Estimates, from a fitted model

For each compound: ML-estimated ionization energy [electron-volts]; ML-estimated bulk modulus [gigapascals]; ML-estimated bandgap [electron volts]; ML-estimated Debye temperature θ_D [K]; ML-estimated heat of formation [eV per atom]
AsCsRb2: 1.8 15.4 0.9 129 -0.45
CsK1.8Na0.2Sb: 2.0 14.7 1.1 146 -0.55
SrZnBiF: 3.9 48.8 0.65 197 -1.8
monoclinic Cu2H4C3ON4 (P21, monoclinic): 6.4 17.2 2.6 269 -0.01
Cd0.8Zn0.2N2: 5.3 65 2.6 287 0.27
aluminum monoselenide: 5.9 30.1 2.3 243 -1.0
Ba2LiReN4: 3.3 74 2.1 286 -0.9
GaSe2: 6.0 29.6 2.0 208 -0.61
Tl3Sb2I9: 6.0 15.0 1.9 106 -0.45
SiSO5: 10.4 59 8.2 620 -2.1
Sr2Li2Mg2Si2N6: 3.1 109 3.9 576 -1.2
Sr2Co4In3As7: 4.1 65 0.33 253 -0.48
Na2In2Sn3Br14: 6.8 15.5 3.1 130 -1.1
orthorhombic Sn0.9Ge0.1Se (Pnma, orthorhombic): 4.9 33.6 0.9 189 -0.43
Sn2SeO: 4.9 33.6 0.9 215 -0.9